Machine-learning estimates for possibly hypothetical materials (not calculations)

According to ML-r2SCAN+rVV10 with HSE06 band edges, the orthorhombic SrN6 (011)/zinc-blende AlSb (110) heterojunction has a valence offset (film less substrate) of -2.98 eV. At the ML-r2SCAN+rVV10 with HSE06 band edges level, F-43m GaN(110) on R3m CsGeI3(11-20) shows a valence offset (film less substrate) of -1.41 eV. According to ML-r2SCAN+rVV10 with HSE06 band edges, the fluorite-type HgF2 (110)/cubic InAs (111)A heterojunction has a valence offset (film less substrate) of -2.31 eV. At the ML-r2SCAN+rVV10 with HSE06 band edges level, the cubic BaSnO3 (100)/cubic TiNiSn (110) heterojunction shows a valence offset (film less substrate) of -2.77 eV. According to ML-r2SCAN+rVV10 with HSE06 band edges, the orthorhombic LaFeO3 (110)/hexagonal AcBr3 (10-10) heterojunction has a valence offset (film less substrate) of 0.14 eV. At the ML-r2SCAN+rVV10 with HSE06 band edges level, Pnma LaBO3(101) on P4mm BaTiO3(100) shows a valence offset (film less substrate) of -0.43 eV. At the ML-r2SCAN+rVV10 with HSE06 band edges level, the monoclinic SrBi2O4 (100)/hexagonal Ba4Ta2O9 (0001) heterojunction shows a valence offset (film less substrate) of -0.05 eV. At the ML-r2SCAN+rVV10 with HSE06 band edges level, the cubic SrF2 (110)/c-BN (110) heterojunction shows a valence offset (film less substrate) of -3.40 eV.